crystal, space group, functional, strongest infrared line [cm-1]
LiY3Zr2O9, #11, ML-DFT-r2SCAN, 301
B5O2NS4, #12, ML-DFT-r2SCAN, 1279
B4TeO8, #15, ML-DFT-r2SCAN, 955
CsTi2SbO6, #147, ML-DFT-r2SCAN, 552
Al2Cd2S5, #216, ML-DFT-r2SCAN, 383
Ba2Mg(PO4)2, C2/m, ML-DFT-r2SCAN, 1004
Na3Ho2Br9, #3, ML-r²SCAN+rVV10 and r²SCAN, 174
BaCa7Zn4Mo4Se24, #14, ML-DFT-r2SCAN, 251
Fr2HfF6, #164, ML-r²SCAN+rVV10 and r²SCAN, 473
Ga4N2S3, C2/m, ML-DFT-r2SCAN, 580
CsPO2NLi, #148, ML-DFT-r2SCAN, 1029
In7CoSb8, #216, ML-r²SCAN+rVV10 and r²SCAN, 176